Ca in Al at 500 K | ML-r2SCAN | ΔG_seg at grain boundaries: -1.11 eV
sodium in silver at 850 K | ML-r2SCAN | ΔG_seg at grain boundaries: -0.23 eV
Ru in Al at 650 K | ML-r2SCAN | ΔG_seg at grain boundaries: -0.48 eV
manganese in molybdenum at 700 K | ML-r2SCAN | ΔG_seg at grain boundaries: -0.38 eV
phosphorus in palladium at 650 K | ML-r2SCAN | ΔG_seg at grain boundaries: -1.28 eV
Y solute in hcp Co at 600 K | ML-r2SCAN | ΔG_seg at grain boundaries: -1.37 eV
beryllium in tantalum at 900 K | ML-r2SCAN | ΔG_seg at grain boundaries: -1.78 eV
aluminum in platinum at 400 K | ML-r2SCAN | ΔG_seg at grain boundaries: -0.05 eV
bismuth in palladium at 600 K | ML-r2SCAN | ΔG_seg at grain boundaries: -0.41 eV
thallium in iridium at 800 K | ML-r2SCAN | ΔG_seg at grain boundaries: -1.11 eV
Co in Ti at 650 K | ML-r2SCAN | ΔG_seg at grain boundaries: -0.66 eV
zinc in nickel at 550 K | ML-r2SCAN | ΔG_seg at grain boundaries: -0.17 eV